Within ML-r2SCAN+rVV10, In2Sb2TeS6(010) surface (space group No. 1) (from the bulk band edges) is found to have an ionization potential of 5.98 eV.

Within ML-DFT (r2SCAN), Re3Ru on amorphous HfO2 (remark: a learned potential made the glass; this method failed a lab check) is found to have an eWF of 4.18 eV.

Within ML-r2SCAN+rVV10 with HSE06 band edges, Fdd2 Au2O3(010) on P-4m2 Ga2AsP(100) [zincblende (110)] is found to have a ΔE_v (film relative to the substrate) of -1.00 eV.

CuZn(110) on ZrO2-ended BaZrO3(001) (cubic perovskite structure) was studied in ML-r2SCAN+rVV10 with HSE06 band edges, where its Schottky barrier to the conduction band equals 1.75 eV.

Mn2Sb3MoPd12 (space group No. 156) was studied in ML-r2SCAN+rVV10, where its heat of formation equals -0.31 eV per atom.

AlV6Mo7 (space group No. 146) was studied in ML-DFT (r2SCAN), where its estimated VBM–CBM gap equals 0.00 eV.

Within ML-hybrid DFT (HSE06), Li on Zn's site in ZnS (space group P63mc) (remark: further charges may be stable) is found to have an E(0/-) - E_VBM of 0.20 eV.

R-3m PtCoO2(01-12) on I-42d CuInTe2(110) was studied in ML-r2SCAN+rVV10 (remark: this method failed a lab check), where its ideal work of separation (W_sep) equals 0.93 J/m2.